Estimated by a model fitted to DFT

crystal, symmetry, system, method, remark, result
alpha-quartz SiO2, -, Hf on Si's site next to Na on Si's site, surrogate HSE06, -, binding energy (positive if they attract) (Fermi level at the conduction band's bottom) 0.23 eV
CoSi2, Fm-3m, "vacancy-mediated ruthenium diffusion, fluorite-type, on Si's site, paired with a vacancy of Si", ML-estimated r2SCAN, -, migration barrier 2.02 eV
monoclinic Ga2O3, -, single Al atom replacing Ga and the P-on-O substitution on neighbouring sites, estimated HSE06, -, pair binding energy for a Fermi level at the host's own trapped hole's level 0.13 eV
bixbyite Y2O3, -, "F on interstitial sites, q = +1", ML-predicted r2SCAN, -, long-range migration barrier 1.92 eV
HfZrO4, Pc, "Cu_Hf-Zn_Hf pair, an ordered alloy", ML-HSE06, -, binding energy for all-neutral constituents 1.12 eV
zinc-blende ZnTe, -, S_Te-V_Te pair in the +2 charge state, estimated r2SCAN, -, kinetic barrier to long-range diffusion 1.41 eV
diamond cubic Si, -, Mn interstitial beside a Cr interstitial, surrogate HSE06, -, "complex binding energy, Cr_i(+1) + Mn_i(0) → Cr_i–Mn_i(+1) 0.94 eV"
diamond-cubic Ge, Fd-3m, B on Ge's site next to interstitial Be, ML-estimated HSE06, -, charge-conserving binding energy for B_Ge(-1) + Be_i(+2) → B_Ge–Be_i(+1) 0.78 eV
cubic BN, -, Ca_B-K_B complex, ML-predicted HSE06, -, fixed-charge binding energy for Ca_B(-1) + K_B(0) → Ca_B–K_B(-1) 1.76 eV
3C-SiC, -, S at a site normally held by Si immediately neighbouring S substituting for Si, ML-HSE06, -, binding energy when E_F lies at the valence band's top -1.94 eV
wurtzite GaN, -, Ca at a site normally held by Ga directly beside substitutional C on the Ga site, ML-estimated HSE06, -, binding energy in the neutral charge state 3.88 eV
2H-WSe2, P63/mmc, Cd_W-Mo_W complex, ML-estimated HSE06, -, binding energy (positive if they attract) (between neutral defects) 0.04 eV
monoclinic ZrO2, P21/c, nearest-neighbour pair of the Hf_Zr substitutional defect and B occupying one Zr site, ML-predicted HSE06, -, reaction energy gain for B_Zr(-2) + Hf_Zr(0) → B_Zr–Hf_Zr(-2) 0.06 eV
wurtzite AlN, -, Ag on Al's site next to Y on Al's site, estimated HSE06, -, "binding energy, neutral complex from neutral partners 0.21 eV"
rutile GeO2, -, "mobile interstitial N, q = +3", ML-predicted HSE06, -, migration enthalpy 1.14 eV
anatase (TiO2), -, single Sn atom replacing Ti with the Cu_Ti substitutional defect as its nearest neighbour, ML-estimated HSE06, -, binding energy when E_F lies at mid-gap 0.08 eV
bulk 2H-WS2, -, nearest-neighbour configuration of the Al_W substitutional defect and the Al-on-W substitution, estimated HSE06, shallow levels aren't counted, -3/-4 thermodynamic level (from VBM) 1.3 eV
θ-Al2O3, -, complex of a B atom occupying an Al site and a missing Al atom, ML-predicted HSE06, shallow levels aren't counted, thermodynamic charge transition level (0/-1) from the valence band 1.18 eV
zinc-blende SiGe, -, "substitutional Sb on the Si site paired with one K atom in place of a host Ge atom at nearest-neighbour distance, an ordered alloy", ML-predicted HSE06, shallow levels aren't counted, location of ε(+1/0) above the valence band edge 0.18 eV
ZnSe, F-43m, "Si migration by the interstitial mechanism, zinc-blende, charge +4", ML-estimated r2SCAN, -, long-range migration barrier 1.96 eV
polar orthorhombic HfO2, Pca21, complex of Be substituting for Hf and Lu in place of one Hf atom, ML-HSE06, -, binding energy (positive if they attract) (between neutral defects) 1.37 eV
β-Si3N4, -, nearest-neighbor pair of phosphorus substituting for silicon and substitutional hafnium on the silicon sublattice, ML-predicted HSE06, -, energy gain upon Hf_Si(0) + P_Si(+1) → Hf_Si–P_Si(+1) 0.27 eV
InGaZnO4, P2/m, "complex of Be on the In site and an extra, interstitial O atom, an ordered alloy", ML-predicted HSE06, -, pair binding energy (Be_In(-1) + O_i(0) → Be_In–O_i(-1)) 0.65 eV
Ta, -, "vacancy-mediated H_Ta (V_Ta partner), bcc", ML-r2SCAN, -, migration enthalpy 0.71 eV
tetragonal SrTiO3, -, B on the Sr sublattice and a single La atom replacing Sr side by side, ML-HSE06, -, binding energy (positive if they attract) (B_Sr(+1) + La_Sr(+1) → B_Sr–La_Sr(+2)) -0.01 eV
bixbyite In2O3, Ia-3, vacancy left by a missing In atom immediately neighbouring Be on the In sublattice, ML-estimated HSE06, -, defect-pair binding energy for Be_In(-1) + v_In(0) → Be_In–v_In(-1) 0.62 eV
YF3, Pnma, "bromine migration by the interstitial mechanism, orthorhombic, charge -1", ML-r2SCAN, -, migration barrier 0.92 eV
CdTe, -, "interstitial vanadium diffusion, net charge 0", ML-estimated HSE06, -, migration barrier 0.82 eV
rutile SnO2, P42/mnm, Ca_Sn-In_Sn pair, ML-estimated HSE06, -, charge-neutral pair binding energy 0.95 eV
Pt, Fm-3m, "interstitially diffusing H, fcc", ML-predicted r2SCAN, -, diffusion barrier 0.68 eV
rhombohedral perovskite LaAlO3, -, F_O-Co_i pair, surrogate HSE06, -, binding energy (positive if they attract) (F_O(+1) + Co_i(+3) → F_O–Co_i(+4)) -0.41 eV
2H-MoS2, P63/mmc, single F atom replacing S with Hf on the Mo sublattice as its nearest neighbour, estimated HSE06, -, binding energy (positive if they attract) (F_S(+1) + Hf_Mo(-1) → F_S–Hf_Mo(0)) 1.32 eV